Estimated by a model fitted to DFT

Formula; Symmetry; Case; Functional; Remark; Result
hexagonal SiC; P6_3mc, no. 186; vacancy-assisted diffusion of substitutional Ni on Si sites, 4H, neutral charge state; surrogate HSE06; -; migration barrier 4.58 eV
cubic C; Fd-3m, no. 227; pair made of interstitial C and substitutional O (C(i)–O(C)); ML-estimated HSE06; -; binding energy (> 0 is attractive) for O(C)^{+} + C(i)^{0} -> (O(C)-C(i))^{+} 4.61 eV
2H-MoS2; P63/mmc; Ga on Mo's site next to Ta on Mo's site; ML-estimated HSE06; -; binding energy (> 0 is attractive) for Ga(Mo)^{2-} + Ta(Mo)^{-} -> (Ga(Mo)-Ta(Mo))^{3-} -0.84 eV
diamond cubic Si; -; pair made of an interstitial N atom and substitutional Pt (N(i)–Pt(Si)); ML-estimated HSE06; -; binding energy (> 0 is attractive) for neutral defects 1.47 eV
hexagonal BN; P6_3/mmc, no. 194; migration of the Cr interstitial, hexagonal, 1+ charge state; surrogate r²SCAN; -; migration barrier 0.31 eV
HfO2; Pca21; Cd migration by the interstitial mechanism, polar orthorhombic, charge 0; surrogate HSE06; -; migration barrier 1.44 eV
cubic Y2O3; -; pair made of a W-on-Y substitution and a Cl-on-O substitution (W(Y)–Cl(O)); ML-estimated HSE06; shallow levels aren't counted; transition level (4+/3+) above Ev 2.01 eV
CuAu-I ordered GaInAs2; P-4m2, no. 115; pair made of a Zr-on-Ga substitution and a Na-on-In substitution (Zr(Ga)–Na(In)), ordered alloy; surrogate HSE06; -; binding energy (> 0 is attractive) for neutral defects 1 eV
c-In2O3; -; pair made of a Mo-on-In substitution and a Br-on-O substitution (Mo(In)–Br(O)); estimated HSE06; -; binding energy (> 0 is attractive) for Fermi energy at mid-gap -1.16 eV
wurtzite GaN; P6_3mc, no. 186; pair made of a La-on-Ga substitution and a Fe-on-Ga substitution (La(Ga)–Fe(Ga)); ML-estimated HSE06; -; binding energy (> 0 is attractive) for Fe(Ga)^{0} + La(Ga)^{0} -> (Fe(Ga)-La(Ga))^{0} 0.13 eV
ceria (CeO2); -; pair made of a Zr-on-Ce substitution and a Mg-on-Ce substitution (Zr(Ce)–Mg(Ce)); estimated HSE06; -; binding energy (> 0 is attractive) for neutral defects 0.51 eV
rutile TiO2; P42/mnm; Sn on Ti's site next to Zn on Ti's site; ML-HSE06; shallow levels aren't counted; transition level (0/2-) above Ev 0.64 eV
monoclinic ZrO2; P2_1/c, no. 14; pair made of a Ta-on-Zr substitution and a S-on-O substitution (Ta(Zr)–S(O)); estimated HSE06; -; binding energy (> 0 is attractive) for S(O)^{0} + Ta(Zr)^{+} -> (S(O)-Ta(Zr))^{+} 0.09 eV
wurtzite ZnO; P6_3mc, no. 186; pair made of a Sc-on-Zn substitution and a Mg-on-Zn substitution (Sc(Zn)–Mg(Zn)); ML-predicted HSE06; -; binding energy (> 0 is attractive) for Mg(Zn)^{0} + Sc(Zn)^{+} -> (Mg(Zn)-Sc(Zn))^{+} 0.02 eV
w-AlN; -; pair made of an interstitial Li atom and a Ge-on-Al substitution (Li(i)–Ge(Al)); estimated HSE06; -; binding energy (> 0 is attractive) for Ge(Al)^{-} + Li(i)^{+} + e⁻ -> (Ge(Al)-Li(i))^{-} 1.36 eV
alpha-quartz SiO2; P3_221, no. 154; pair made of a Te-on-O substitution and a Nb-on-Si substitution (Te(O)–Nb(Si)); surrogate HSE06; shallow levels aren't counted; acceptor level (0/-) above Ev 5.76 eV
β-Ga2O3; C2/m, no. 12; pair made of a Sb-on-Ga substitution and a Nb-on-Ga substitution (Sb(Ga)–Nb(Ga)); ML-predicted HSE06; -; binding energy (> 0 is attractive) for Fermi energy at the conduction band edge 0.22 eV
zinc-blende AlAs; -; pair made of an interstitial vanadium atom and a Ca-on-Al substitution; ML-estimated HSE06; shallow levels aren't counted; donor level (+/0) above Ev 1.08 eV
cubic ZnTe; F-43m, no. 216; vacancy-assisted diffusion of substitutional Cu on Zn sites, zinc-blende, 2- charge state; ML-predicted r²SCAN; -; migration barrier 1.4 eV
monoclinic ZrHfO4; Pc, no. 7; pair made of a Hf-on-Zr antisite and an Al-on-Hf substitution (Hf(Zr)–Al(Hf)), ordered alloy; surrogate HSE06; shallow levels aren't counted; double acceptor level (-/2-) above Ev 5.47 eV
rhombohedral Al2O3; R-3c, no. 167; migration of the Zn interstitial, corundum, neutral charge state; ML-predicted r²SCAN; -; migration barrier 1.32 eV
cubic Sc2O3; -; pair made of an interstitial H atom and a Se-on-O substitution (H(i)–Se(O)); surrogate HSE06; -; binding energy (> 0 is attractive) for Se(O)^{2+} + H(i)^{+} -> (Se(O)-H(i))^{3+} -0.19 eV
2H-WSe2; -; pair made of a F-on-Se substitution and an Al-on-W substitution (F(Se)–Al(W)); ML-estimated HSE06; -; binding energy (> 0 is attractive) for Fermi energy at the valence band edge 1.21 eV
α-quartz GeO2; -; pair made of a Zn-on-Ge substitution and a Mg-on-Ge substitution (Zn(Ge)–Mg(Ge)); estimated HSE06; -; binding energy (> 0 is attractive) for Mg(Ge)^{+} + Zn(Ge)^{0} -> (Mg(Ge)-Zn(Ge))^{+} 2.09 eV
cubic GaAs; F-43m, no. 216; vacancy-assisted diffusion of substitutional Nb on Ga sites, zinc-blende, 1- charge state; estimated r²SCAN; -; migration barrier 2.07 eV
Si2N2O; Cmc21; Zn migration by the interstitial mechanism, orthorhombic, charge +1; surrogate r²SCAN; -; migration barrier 0.46 eV
A-La2O3; -; pair made of interstitial O and a W-on-La substitution (O(i)–W(La)); surrogate HSE06; shallow levels aren't counted; double acceptor level (-/2-) above Ev 4.44 eV
cubic CdTe; F-43m, no. 216; migration of the Hf interstitial, zinc-blende, 1+ charge state; estimated r²SCAN; -; migration barrier 1.25 eV
cubic GaP; F-43m, no. 216; vacancy-assisted diffusion of substitutional As on P sites, zinc-blende, 1+ charge state; ML-r²SCAN; -; migration barrier 2.8 eV
cubic BAs; F-43m, no. 216; migration of the Mo interstitial, zinc-blende, 4+ charge state; ML-estimated r²SCAN; -; migration barrier 2.6 eV
cubic InP; F-43m, no. 216; migration of the Re interstitial, zinc-blende, 1+ charge state; estimated HSE06; -; migration barrier 1.23 eV
romarchite (SnO); -; pair made of a Sc-on-Sn substitution and an In-on-Sn substitution (Sc(Sn)–In(Sn)); ML-predicted HSE06; shallow levels aren't counted; transition level (0/2-) above Ev 0.51 eV